Machine-learning estimates

According to ML-DFT-HSE06, a Cu dopant on a Hg site in Mg2HgCdS4 (No. 25) (remark: further charges may be stable) has a (0/−) thermodynamic transition level above the valence band edge of 1.14 eV. At the ML-DFT-r2SCAN level, a Ta3Ru/amorphous SiO2 gate stack (remark: a learned potential made the glass) shows a work of separation W_sep without relaxation of 2.25 J/m2. According to ML-DFT-r2SCAN, amorphous W33Ir61Pt6 (remark: a learned potential made the glass; the modulus is about 15% above a fully relaxed glass's) has an elastic modulus (E) of 208 GPa. At the ML-DFT-r2SCAN level, La2Tb2Bi2O (I4/mmm) shows a B0 of 69 GPa. According to ML-r²SCAN with HSE06's shift, amorphous Ta15.7Ti12.3Hf2.8O69.3 (remark: a learned potential made the glass; this method failed a lab check) has a predicted optical band gap Eg from the Tauc plot of 4.29 eV. At the ML-r²SCAN with HSE06 band edges level, GaN (10-10) with a MoN overlayer (remark: this method failed a lab check) shows an Ec − EF at the interface of 0.97 eV. At the ML model of the study of adsorption in HSE06+D4 (starting from r²SCAN+rVV10's structures) level, the (001) facet of Ag2HgPtS4 (No. 121) shows an energy of adsorption of sulfur from D4-corrected HSE06 of 0.74 eV. According to ML-r²SCAN+rVV10, CsTbTe4Se4 (No. 166) has a hole effective mass of 0.63 m₀. According to ML-r²SCAN with HSE06's shift, amorphous Si90Zr10 oxynitride with 21% N (remark: a learned potential made the glass; this method failed a lab check) has a predicted optical band gap Eg from the Tauc plot of 4.59 eV. At the ML-DFT-r2SCAN level, GaN (000-1) with a Ta2Co overlayer shows an interfacial energy γ of 0.99 J/m2. At the ML-DFT-r2SCAN level, the (100) surface of La2ReO5 (I4/m) shows an ionization potential of 4.11 eV. At the ML-r²SCAN with HSE06 band edges level, O-terminated diamond (110) with a HfGa3 overlayer (remark: this method failed a lab check) shows an Ec − EF at the interface of 3.33 eV.